crystal, functional, unrelaxed work of separation [J/m²]
monolayer ZrS3 on Cd(10-10), ML-r2SCAN+rVV10, 0.40
Zn(10-10)–1L WSi2N4 interface, ML-r2SCAN+rVV10, 0.35